Learned estimates of DFT results for possibly hypothetical materials.

With ML-r2SCAN, we obtain for Ti₃Ni₂Au (Cmmm) a ρ × λ (worst axis) of 14.1 ×10⁻¹⁶ Ω m².
Calculations on Ge5BiS4 (I4/mmm) with ML-r2SCAN+rVV10 yield a ρ × λ (worst axis) of 92 ×10⁻¹⁶ Ω m².
Calculations on Al₃ZrIr₄ (P4/mmm) with ML-r2SCAN yield a ρ × λ (worst axis) of 21.1 ×10⁻¹⁶ Ω m².
With ML-r2SCAN, we obtain for Sc₄TiGa₅ (P4/mmm) a ρ × λ (worst axis) of 38.2 ×10⁻¹⁶ Ω m².